Rough figures, taken from calculations and perturbed at random

Compound  Space group  Case  Method  Remark  Transition level above valence band (-4/-6) [eV]
polar orthorhombic hafnium(IV) oxide  #29  interstitial oxygen paired with a substitutional titanium impurity at the hafnium site (O(i)–Ti(Hf))  approximate HSE06  Ti_Hf–O_i(-6) may not be converged  5.55